Surrogate-model predictions

Within surrogate r2SCAN+rVV10, Pb (111) (Fm-3m) on top of KAuO2 (010) (Pmmm) (remark: this method failed a lab check: work of separation) is found to have a work of separation of 0.21 J/m².

Within surrogate r2SCAN+rVV10, NiS (02-21) (R3m) on top of Zr5Al3C (10-10) (P63/mcm) is found to have a work of separation of 3.25 J/m².

Within surrogate r2SCAN+rVV10, Ta (110) (Im-3m) on top of YNbO4 (010) (C2/c) (remark: this method failed a lab check: work of separation) is found to have a work of separation of 1.75 J/m².

Co (100) (Fm-3m) on top of PbI2 (0001) (P63mc) was studied in surrogate r2SCAN+rVV10 (remark: this method failed a lab check: work of separation), where its work of separation equals 0.83 J/m².

Within surrogate r2SCAN+rVV10, AlTi4N3 (0001) (P63/mmc) on top of LiO (0001) (P63/mmc) (remark: this method failed a lab check: work of separation) is found to have a work of separation of 11.07 J/m².

Within surrogate r2SCAN+rVV10, Ti2InN (0001) (P63/mmc) on top of Ge2As2Te5 (0001) (P-3m1) (remark: this method failed a lab check: work of separation) is found to have a work of separation of 2.41 J/m².

Within surrogate r2SCAN+rVV10, Pnnm NiSb2(010) on I4/mcm Cr5B3(101) is found to have a work of separation of 2.68 J/m².

Zr (0001) (P63/mmc) on top of Ti (10-11) (P63/mmc) was studied in surrogate r2SCAN+rVV10, where its work of separation equals 3.92 J/m².

NdMg2 (111) (Fd-3m) on top of NbBO4 (100) (I41/amd) was studied in surrogate r2SCAN+rVV10 (remark: this method failed a lab check: work of separation), where its work of separation equals 2.57 J/m².

Within surrogate r2SCAN+rVV10, Y2C (10-14) (R-3m) on top of Au (110) (Fm-3m) is found to have a work of separation of 3.22 J/m².

Within surrogate r2SCAN+rVV10, HoTl (100) (Pm-3m) on top of ErMg (111) (Pm-3m) is found to have a work of separation of 2.41 J/m².

Within surrogate r2SCAN+rVV10, IrGe (011) (Pnma) on top of ZrTe (10-11) (P-6m2) is found to have a work of separation of 2.8 J/m².

I-42d ZnGeAs2(110) on R-3 CaSnO3(10-14) was studied in surrogate r2SCAN+rVV10, where its work of separation equals 1.17 J/m².

Within surrogate r2SCAN+rVV10, Mg (10-10) (P63/mmc) on top of Hf5Ge3 (0001) (P63/mcm) is found to have a work of separation of 2.14 J/m².

Cr2AlC (0001) (P63/mmc) on top of SrTl (111) (Pm-3m) was studied in surrogate r2SCAN+rVV10, where its work of separation equals 2.39 J/m².

ZrNi3 (10-10) (P63/mmc) on top of Pd3Sn (110) (Pm-3m) was studied in surrogate r2SCAN+rVV10, where its work of separation equals 3.48 J/m².